Task: estimate the ML-r2SCAN+rVV10 result for SrSe₂Hg (space group P4̄2₁m) (remark: without LO-TO splitting).
Answer: highest phonon wavenumber at q = 0 (without LO–TO splitting) 208 cm⁻¹

Q: What does ML-r2SCAN+rVV10 give for KNdSiS₄ (space group P2₁) (remark: without LO-TO splitting)?
A: The highest phonon wavenumber at q = 0 (without LO–TO splitting) is 568 cm⁻¹.